Calculated results with some random noise added

The B_Ga-Si_Ga associate in wurtzite gallium nitride [P63mc] was studied in approximate DFT-HSE06, where its E_bind (> 0 is attractive) for (B_Ga–Si_Ga)⁺ from B_Ga⁰ + Si_Ga⁺ equals 0.01 eV. Within approximate DFT-HSE06, the Zr_Hf-V_O associate in monoclinic hafnium oxide [P21/c] is found to have a (+/2+) level relative to the valence band maximum of 3.02 eV. Ga_i diffusion in wurtzite aluminum nitride (charge state +3) was studied in approximate DFT-r2SCAN, where its migration energy in the (0 0 1) plane equals 1.28 eV. Within approximate DFT-HSE06, the In_Si-Cr_i associate in diamond cubic silicon [Fd-3m] is found to have a (0/+) level relative to the valence band maximum of 0.1 eV. Within approximate DFT-HSE06, Si on Zr's site next to interstitial O in monoclinic ZrO2 [P21/c] is found to have an E_bind (> 0 is attractive) for (Si_Zr–O_i)⁺ from Si_Zr⁰ + O_i⁺ of 1.41 eV. Within approximate DFT-HSE06, a vacancy of Ge next to interstitial F in diamond-cubic Ge [Fd-3m] is found to have an E_bind (> 0 is attractive) for (V_Ge–F_i)⁻ from V_Ge⁰ + F_i⁻ of 1.46 eV. Within approximate DFT-r2SCAN, H migration by the interstitial mechanism in Al2O3 [R-3c] (corundum, charge +1) is found to have a 3D migration energy barrier Em of 0.66 eV. The As_B-V_B associate in zinc-blende boron arsenide was studied in approximate DFT-HSE06, where its E_bind (> 0 is attractive) for (As_B–V_B)⁺ from As_B²⁺ + V_B⁻ equals 1.34 eV. Within approximate DFT-HSE06, the H_i-H_i associate in α-calcium fluoride is found to have a (2−/0) level relative to the valence band maximum of 8.24 eV. The B_Si-Mg_Si associate in beta-silicon nitride was studied in approximate DFT-HSE06, where its E_bind (> 0 is attractive) for neutral pair from neutral constituents equals 0.46 eV. Within approximate DFT-HSE06, Ga on Si's site next to interstitial Li in α-quartz SiO2 [P3221] (remark: Ga_Si–Li_i can rearrange into a lower defect) is found to have an E_bind (> 0 is attractive) for Fermi level in the middle of the gap of 1.33 eV. Br_i diffusion in bulk 2H-molybdenum disulfide (charge state -1) was studied in approximate DFT-r2SCAN (remark: r2SCAN's barrier changed by -0.31 eV from the smaller supercell to the larger, so it may not be converged in the cell's size), where its migration energy in the (0 0 1) plane equals 1.28 eV. The Mg_Ti-Mg_Ti associate in tetragonal strontium titanate was studied in approximate DFT-HSE06 (remark: sensitive to the host's soft mode; the perfect host can distort, which the reference lacks; the host may rearrange around Mg_Ti–Mg_Ti(0); the host may rearrange around Mg_Ti–Mg_Ti(-2)), where its (2−/0) level relative to the valence band maximum equals 0.68 eV. The V_B-V_N associate in hexagonal boron nitride was studied in approximate DFT-HSE06 (remark: the host may rearrange around v_B–v_N(+1); v_B can rearrange into a lower defect), where its E_bind (> 0 is attractive) for (V_B–V_N)⁺ from V_B⁰ + V_N⁺ equals 3.18 eV. The Ga_Ti-Nb_Ti associate in rutile titanium dioxide [P42/mnm] was studied in approximate DFT-HSE06 (remark: sensitive to the host's soft mode), where its E_bind (> 0 is attractive) for (Ga_Ti–Nb_Ti)⁰ from Ga_Ti⁻ + Nb_Ti⁺ equals -0.7 eV. Within approximate DFT-r2SCAN, H_i diffusion in bixbyite yttrium oxide (charge state -1) (remark: The lowest form's or the saddle's largest moves, in the smaller cell and then in HSE06, add up to over 0.8 Å, so HSE06's value is less sure) is found to have a 3D migration energy barrier Em of 1.9 eV.